Task: estimate the ML-r2SCAN+rVV10 with HSE06 band edges result for PbO (001) covered by Cu (111).
Answer: electron barrier 0.68 eV

Task: estimate the ML-r2SCAN+rVV10 with HSE06 band edges result for GaPO₄ (011̄2) covered by NiAl (110).
Answer: electron barrier 2.31 eV

Task: estimate the ML-r2SCAN+rVV10 with HSE06 band edges result for rutile-structured SiO₂ (100) covered by Ru (0001).
Answer: electron barrier 2.78 eV

Q: What does ML-r2SCAN+rVV10 with HSE06 band edges give for MgTiO₃ (101̄4) covered by Pt (111)?
A: The electron barrier is 1.90 eV.

Task: estimate the ML-r2SCAN+rVV10 with HSE06 band edges result for Bi(0001) on YTaO4(−111) (M′-fergusonite structure).
Answer: electron barrier 1.81 eV

Task: estimate the ML-r2SCAN+rVV10 with HSE06 band edges result for BaO-ended BaSnO₃ (001) covered by Pt₃Sn (111).
Answer: electron barrier 0.26 eV

Q: What does ML-r2SCAN+rVV10 with HSE06 band edges give for Y₂Si₂O₇ (110) covered by Sn (100)?
A: The electron barrier is 2.50 eV.

Task: estimate the ML-r2SCAN+rVV10 with HSE06 band edges result for Ir(111) on GaPO4(01−12) (berlinite structure).
Answer: electron barrier 2.79 eV

Q: What does ML-r2SCAN+rVV10 with HSE06 band edges give for LaGaO₃ (120) covered by Ir (001)?
A: The electron barrier is 2.82 eV.

Task: estimate the ML-r2SCAN+rVV10 with HSE06 band edges result for Ta(110) on LiNbO3(11−20) (lithium niobate structure).
Answer: electron barrier 0.77 eV

Task: estimate the ML-r2SCAN+rVV10 with HSE06 band edges result for Sb(0001) on Y2SiO5(001) (X2 oxyorthosilicate structure).
Answer: electron barrier 3.79 eV

Q: What does ML-r2SCAN+rVV10 with HSE06 band edges give for Ir(111) on MgGa2O4(001) (spinel structure)?
A: The electron barrier is 2.08 eV.

Task: estimate the ML-r2SCAN+rVV10 with HSE06 band edges result for ZnTiO₃ (101̄4) covered by Rh (111).
Answer: electron barrier 1.75 eV

Task: estimate the ML-r2SCAN+rVV10 with HSE06 band edges result for SnO₂ (110) covered by Rh (111).
Answer: electron barrier 0.17 eV

Task: estimate the ML-r2SCAN+rVV10 with HSE06 band edges result for In(101) on Li2CO3(001) (zabuyelite structure).
Answer: electron barrier 3.33 eV

Task: estimate the ML-r2SCAN+rVV10 with HSE06 band edges result for Pt(111) on LiAlO2(100) (γ-LiAlO2 structure).
Answer: electron barrier 3.26 eV

Task: estimate the ML-r2SCAN+rVV10 with HSE06 band edges result for SrO (001) covered by Sn (100).
Answer: electron barrier 2.02 eV

Task: estimate the ML-r2SCAN+rVV10 with HSE06 band edges result for Ti-ended CaTiO₃ (010) covered by AgMg (110).
Answer: electron barrier 0.19 eV

Q: What does ML-r2SCAN+rVV10 with HSE06 band edges give for AlF₃ (112̄0) covered by Os (0001)?
A: The electron barrier is 2.42 eV.

Task: estimate the ML-r2SCAN+rVV10 with HSE06 band edges result for YAlO₃ (001) covered by Ag (001).
Answer: electron barrier 3.55 eV

Task: estimate the ML-r2SCAN+rVV10 with HSE06 band edges result for NaF (001) covered by Zn (0001).
Answer: electron barrier 3.72 eV

Q: What does ML-r2SCAN+rVV10 with HSE06 band edges give for Au(001) on ZnWO4(010) (wolframite structure)?
A: The electron barrier is 1.16 eV.

Q: What does ML-r2SCAN+rVV10 with HSE06 band edges give for LaAlO₃ (101̄4) covered by Bi (0001)?
A: The electron barrier is 1.85 eV.

Q: What does ML-r2SCAN+rVV10 with HSE06 band edges give for Li₃PO₄ (110) covered by Al (001)?
A: The electron barrier is 4.06 eV.

Q: What does ML-r2SCAN+rVV10 with HSE06 band edges give for LaInO₃ (100) covered by Re (0001)?
A: The electron barrier is 1.20 eV.

Task: estimate the ML-r2SCAN+rVV10 with HSE06 band edges result for Li₂CO₃ (001) covered by Ag (001).
Answer: electron barrier 3.55 eV

Q: What does ML-r2SCAN+rVV10 with HSE06 band edges give for Cd(0001) on WO3(010) (monoclinic tungsten trioxide structure)?
A: The electron barrier is 0.10 eV.

Q: What does ML-r2SCAN+rVV10 with HSE06 band edges give for Ni(111) on InTaO4(010) (wolframite structure)?
A: The electron barrier is 1.87 eV.

Task: estimate the ML-r2SCAN+rVV10 with HSE06 band edges result for LaOCl (001) covered by Pb (111).
Answer: electron barrier 1.47 eV

Task: estimate the ML-r2SCAN+rVV10 with HSE06 band edges result for Cu(001) on LiCl(001) (rock salt structure).
Answer: electron barrier 3.75 eV

Q: What does ML-r2SCAN+rVV10 with HSE06 band edges give for corundum-structured In₂O₃ (011̄2) covered by W (110)?
A: The electron barrier is -0.62 eV.

Q: What does ML-r2SCAN+rVV10 with HSE06 band edges give for Ta(110) on BP(110) (zinc blende structure)?
A: The electron barrier is 1.22 eV.